Surrogate-model predictions

Task: estimate the ML-estimated r²SCAN+rVV10 result for rock-salt ThSe(100) on a CsCl-type NdCd(100) substrate.
Answer: work of interfacial separation 1.43 J/m^2

Q: What does ML-estimated r²SCAN+rVV10 give for orthorhombic NiSi(111) on a cubic LaZn(100) substrate?
A: The work of interfacial separation is 3.13 J/m^2.

Q: What does ML-estimated r²SCAN+rVV10 give for hexagonal WC(10-10) on a hexagonal AlB2(10-11) substrate?
A: The work of interfacial separation is 3.31 J/m^2.

Q: What does ML-estimated r²SCAN+rVV10 give for L10 MnPt(001) on a cubic MgAl2O4(100) substrate (remark: this method failed a lab check: work of separation)?
A: The work of interfacial separation is 2.43 J/m^2.

Q: What does ML-estimated r²SCAN+rVV10 give for hexagonal TaB2(10-11) on a rhombohedral CaCN2(01-12) substrate (remark: this method failed a lab check: work of separation)?
A: The work of interfacial separation is 0.71 J/m^2.

Task: estimate the ML-estimated r²SCAN+rVV10 result for C49 ZrSi2(001) on an α-CdP2(100) substrate (remark: this method failed a lab check: work of separation).
Answer: work of interfacial separation 1.04 J/m^2

Q: What does ML-estimated r²SCAN+rVV10 give for 1T-PtTe2(0001) on an orthorhombic Ta3N5(001) substrate (remark: this method failed a lab check: work of separation)?
A: The work of interfacial separation is 0.69 J/m^2.

Task: estimate the ML-estimated r²SCAN+rVV10 result for cubic ZrRu(100) on a chalcopyrite AgAlTe2(110) substrate (remark: this method failed a lab check: work of separation).
Answer: work of interfacial separation 2.68 J/m^2